Surrogate-model predictions

Q: What does ML-r2SCAN+rVV10 give for R-3m RbLuO2(0001) on Pnma SrGd2O4(100)?
A: The work of separation is 1.22 J/m².

Task: estimate the ML-r2SCAN+rVV10 result for Ni(001) in contact with Ta3N5(110) (remark: this method failed its lab check).
Answer: work of separation 2.48 J/m²

Q: What does ML-r2SCAN+rVV10 give for Co2MnGa(111) [Fm-3m] on a CaMg2Sb2(0001) [P-3m1] substrate (remark: this method failed a lab check: work of separation)?
A: The work of separation is 2.18 J/m².

Task: estimate the ML-r2SCAN+rVV10 result for HfMo2(110) [Fd-3m] on a PbTe(110) [Fm-3m] substrate (remark: this method failed a lab check: work of separation).
Answer: work of separation 2.13 J/m²

Task: estimate the ML-r2SCAN+rVV10 result for In(101) in contact with Al-terminated Nb2AlC(0001) (remark: this method has passed no lab check, and failed one on pairs that react).
Answer: work of separation 1.8 J/m²

Task: estimate the ML-r2SCAN+rVV10 result for V(110) [Im-3m] on a NdSe(100) [Fm-3m] substrate.
Answer: work of separation 2.28 J/m²

Task: estimate the ML-r2SCAN+rVV10 result for IrO2(110) [P42/mnm] on a RhSi(100) [P213] substrate.
Answer: work of separation 2.5 J/m²

Q: What does ML-r2SCAN+rVV10 give for NbIr(101) [P4/mmm] on a Zr(0001) [P63/mmc] substrate?
A: The work of separation is 4.5 J/m².

Q: What does ML-r2SCAN+rVV10 give for Hf(0001) in contact with W2C(101) (remark: this method has passed no lab check, and failed one on pairs that react)?
A: The work of separation is 4.77 J/m².

Q: What does ML-r2SCAN+rVV10 give for Sc5Ge3(0001) [P63/mcm] on a TlInS2(0001) [P63/mmc] substrate (remark: this method failed a lab check: work of separation)?
A: The work of separation is 1.53 J/m².

Q: What does ML-r2SCAN+rVV10 give for Co(0001) in contact with LaScO3(010) (remark: this method failed a lab check: a work of adhesion's change between two substrates)?
A: The work of separation is 1.29 J/m².

Task: estimate the ML-r2SCAN+rVV10 result for I4/mmm TiGa3(101) on Fm-3m Ir2P(100).
Answer: work of separation 4.77 J/m²

Q: What does ML-r2SCAN+rVV10 give for MoSi2(001) [I4/mmm] on a Cu(111) [Fm-3m] substrate?
A: The work of separation is 3.39 J/m².

Task: estimate the ML-r2SCAN+rVV10 result for Sr(111) in contact with Mo2B(101) (remark: this method has passed no lab check, and failed one on pairs that react).
Answer: work of separation 2.26 J/m²

Task: estimate the ML-r2SCAN+rVV10 result for TiIr3(100) [Pm-3m] on a Ti(0001) [P63/mmc] substrate.
Answer: work of separation 6.65 J/m²

Q: What does ML-r2SCAN+rVV10 give for HfTe5(010) [Cmcm] on an InSe(0001) [P63/mmc] substrate (remark: this method failed a lab check: work of separation)?
A: The work of separation is 0.2 J/m².

Task: estimate the ML-r2SCAN+rVV10 result for Mn2Au(103) [I4/mmm] on an YPo(100) [Fm-3m] substrate.
Answer: work of separation 1.56 J/m²

Q: What does ML-r2SCAN+rVV10 give for Mo(110) [Im-3m] on a Pt3Ge(112) [I4/mcm] substrate?
A: The work of separation is 4.62 J/m².

Q: What does ML-r2SCAN+rVV10 give for InBr(010) [Cmcm] on an AgYTe2(001) [P-421m] substrate?
A: The work of separation is 0.35 J/m².

Task: estimate the ML-r2SCAN+rVV10 result for Zr3Te(100) [I-4] on a MgSe(100) [Fm-3m] substrate (remark: this method failed a lab check: work of separation).
Answer: work of separation 1.29 J/m²

Task: estimate the ML-r2SCAN+rVV10 result for CoSi(100) [P213] on a Fe4N(100) [Pm-3m] substrate.
Answer: work of separation 4.25 J/m²

Q: What does ML-r2SCAN+rVV10 give for WSi2(101) [I4/mmm] on a NbN(100) [Fm-3m] substrate?
A: The work of separation is 2.46 J/m².

Q: What does ML-r2SCAN+rVV10 give for W5Si3(110) [I4/mcm] on a BaMgF4(010) [Cmc21] substrate (remark: this method failed a lab check: work of separation)?
A: The work of separation is 0.58 J/m².

Task: estimate the ML-r2SCAN+rVV10 result for R-3m Ba3As2O8(0001) on Fm-3m CsF(100).
Answer: work of separation 0.46 J/m²